Estimates, from a fitted model

Columns: ML-estimated relative permittivity; ML-estimated bulk modulus [GPa]; ML-estimated atomic volume Ω [Å³ per atom]
La<sub>3</sub>ScPd<sub>2</sub>O<sub>8</sub> is 21.0 139 13.7
AgBrF is 8.2 37.5 19.9
Ca3TaCoO7 is 17.2 144 11.9
ScAsSe<sub>4</sub> is 13.9 28.4 25
NaZn<sub>4</sub>B<sub>3</sub>O<sub>9</sub> is 7.5 72 11.7
Sr4YB3O10 is 10.5 79 13.6
Ge<sub>3</sub>(GaO<sub>3</sub>)<sub>4</sub> is 8.1 107 12.2
Ba<sub>2</sub>CdGe<sub>2</sub>O<sub>7</sub> is 9.5 81 16.5
In<sub>6</sub>Sb<sub>2</sub>Te<sub>3</sub>O<sub>20</sub> is 17.0 92 13.4
HfMoO<sub>4</sub> is 21.7 207 11.5
YbSnTaO6 is 19.5 174 12.2
ZrNb2NiS8 is 29.9 55 19.0
MgAgAsO<sub>4</sub> (space group P-1) is 8.6 84 12.5
Tb<sub>4</sub>Mg<sub>3</sub>Te<sub>3</sub>W<sub>3</sub>O<sub>24</sub> is 14.7 95 13.0
La<sub>2</sub>PtS<sub>4</sub> (space group I4/mmm) is 21.3 85 22
Sr<sub>1.8</sub>Mg<sub>0.2</sub>MnSi<sub>2</sub>Se<sub>7</sub> is 10.5 39.5 27
YbScSiO5 is 12.1 147 12.1
Sr<sub>2</sub>DyNbCe<sub>0.0173</sub>La<sub>0.0007</sub>O<sub>6.04</sub> is 29.0 141 14.2
Tb2Sn1.8Ge0.2Se7 is 19.8 51 26
Cs<sub>6</sub>Br<sub>4</sub>O is 6.9 14.8 42
Y12SnO20 is 13.0 150 14.6
Bi(AlO<sub>2</sub>)<sub>3</sub> (space group C2) is 12.2 87 12.0
Sr<sub>2</sub>NiSn<sub>2</sub>O<sub>7</sub> is 13.0 133 13.6
CuP2O4 is 5.6 31.3 13.3
K2ZrZn2F10 is 8.2 47.6 14.2
Sr<sub>4</sub>La<sub>3</sub>NdO<sub>10</sub> is 25.3 99 17.0
CaMnS<sub>3</sub> (space group Pnma) is 14.5 60 20
YZrTaO<sub>6</sub> is 24.3 164 12.3
Na<sub>2</sub>CuPtO<sub>4</sub> is 10.1 85 11.4
CsEuNb<sub>2</sub>O<sub>7</sub> is 36.1 87 15.2
K<sub>0.45</sub>Na<sub>0.55</sub>NbO<sub>3</sub> is 79 130 12.7
Sr<sub>3</sub>BiSb<sub>3</sub>O<sub>12</sub> is 17.1 141 13.8